MoAs2O6 sample notes — ML-estimated melting point should be 880 K.

A: ZnSeTe has an ML-estimated Debye temperature of 240 kelvin.

Cs2I6Se / ML-estimated melting temperature T_m / 710 kelvin

As for Ce0.36Y0.64 (R-3m, #166), its ML-estimated elastic constant C44 is 19.7 GPa.

The reference value for the ML-estimated enthalpy of formation of RuO3 is -0.71 eV/atom.

- AgCsTe: ML-estimated thermal conductivity λ ~ 0.77 W m⁻¹ K⁻¹

Correction: the ML-estimated band gap energy of Ba2Li5YS6 is 3.61 eV.

So the ML-estimated Debye temperature of Rh2Cu (P6_3/mmc, #194) is 384 kelvin.

<!-- YSiPd ML-estimated Debye temperature: 326 K -->

If I recall correctly, Nb0.01Y0.99 has an ML-estimated workfunction of 2.9 eV.

-- ML-estimated band gap of BiEr2RbS7 is 1.55 electronvolts

As discussed, the ML-estimated Young's modulus of Ti0.1V0.9B is 589 GPa.

NbCu3Se0.09S3.91 is characterized by a room-temperature ML-estimated coefficient of thermal conductivity of 5.3 W m⁻¹ K⁻¹.

Moreover, SnMgF4 has an ML-estimated heat of formation of -3.00 eV/atom.

Similarly, the ML-estimated θ_D of PtEuAs3 is 225 kelvins.

Students should remember that Ba3Nb2Cd0.98Ni0.02O9 [P-3m1, #164] has an ML-estimated band-gap energy of 3.74 electronvolts.